# Estimates from a network trained on simulations for real and hypothetical materials

Compound & Symmetry & Method & Refractive index \\
\hline
monoclinic Ca2TaWBr6 & No. 11 & ML-HSE06, on the structure from r2SCAN+U, of the electrons alone, at long wavelengths & 2.1 \\